Neural-network predictions for materials that may not exist

With ML-r2SCAN+U+rVV10 and HSE06, we obtain for Rb3V2I9 (P63/mmc) a vibrational frequency with the highest IR intensity of 212 1/cm.
With ML-r2SCAN and HSE06, we obtain for Ca1 Cu1 F14 Ga2 Ra2 (C2/c) a vibrational frequency with the highest IR intensity of 467 1/cm.
Calculations on Cr1 Nd1 S3 (P2_1/c) with ML-r2SCAN+rVV10 and r2SCAN yield a vibrational frequency with the highest IR intensity of 267 1/cm.
With ML-DFT (r2SCAN), we obtain for Bi1 Br2 Cs1 O3 Zn2 (R32) a vibrational frequency with the highest IR intensity of 531 1/cm.
With ML-r2SCAN+rVV10 and r2SCAN, we obtain for KAuSe3 (P1) a vibrational frequency with the highest IR intensity of 183 1/cm.
With ML-DFT (r2SCAN), we obtain for Ag2 Ba1 O4 Zr1 (I222) a vibrational frequency with the highest IR intensity of 517 1/cm.
With ML-r2SCAN+rVV10 and r2SCAN, we obtain for HgB2Te4 (I-4) a vibrational frequency with the highest IR intensity of 535 1/cm.
With ML-r2SCAN and HSE06, we obtain for Sr2SnO4 (Imma) a vibrational frequency with the highest IR intensity of 329 1/cm.
Calculations on O5 P1 Pa1 (P4/n) with ML-r2SCAN+rVV10 and r2SCAN yield a vibrational frequency with the highest IR intensity of 976 1/cm.
Calculations on Cl2 Cs1 O3 Se1 Y1 (P-1) with ML-DFT (r2SCAN) yield a vibrational frequency with the highest IR intensity of 708 1/cm.
With ML-r2SCAN+rVV10 and r2SCAN, we obtain for Ag1 Dy1 Se2 (P-42_1m) a vibrational frequency with the highest IR intensity of 133 1/cm.
Calculations on Mg5Ta4O15 (P-3c1) with ML-DFT (r2SCAN) yield a vibrational frequency with the highest IR intensity of 468 1/cm.